Estimates from a network trained on simulations for real and hypothetical materials

We ran ML-r²SCAN on the (011) orthorhombic Ba₃YSc₂Ag₃S₉ surface in No. 63 and found that its predicted forbidden gap width at the crystal surface is 1.25 eV.
We ran ML-r²SCAN on the (010) monoclinic samarium digermanate surface in No. 12 (remark: 4f levels left out) and found that its predicted forbidden gap width at the crystal surface is 4.20 eV.
We ran ML-r²SCAN on the (010) surface of La2MgBeS5 in Cmc21 and found that its predicted forbidden gap width at the crystal surface is 1.39 eV.
We ran ML-r²SCAN on the (012) monoclinic silver diphosphide surface in No. 14 and found that its predicted forbidden gap width at the crystal surface is 0.05 eV.
When the (101) surface of PaNS in Pnma is calculated with ML-r²SCAN, the predicted forbidden gap width at the crystal surface is 1.14 eV.
When the (111̄) monoclinic NaMo₂O₄ surface in No. 15 is calculated with ML-r2SCAN+U, the predicted forbidden gap width at the crystal surface is 0.93 eV.
We ran ML-r²SCAN on the (110) tetragonal stannic sulfide surface in No. 122 and found that its predicted forbidden gap width at the crystal surface is 1.81 eV.
We ran ML-r²SCAN on the (103) orthorhombic BiCdPtS₃ surface in No. 19 and found that its predicted forbidden gap width at the crystal surface is 0.33 eV.
We ran ML-r²SCAN on the (110) tetragonal Sr₃Hf₂O₅F₄ surface in No. 139 and found that its predicted forbidden gap width at the crystal surface is 4.15 eV.
When the (-121) surface of Se3ZrO8 in P-1 is calculated with ML-r²SCAN, the predicted forbidden gap width at the crystal surface is 3.59 eV.
When the (010) monoclinic LiSr₂IO₆ surface in No. 12 is calculated with ML-r²SCAN, the predicted forbidden gap width at the crystal surface is 3.03 eV.
We ran ML-r²SCAN on the (102) tetragonal SrKTeF surface in No. 129 and found that its predicted forbidden gap width at the crystal surface is 2.20 eV.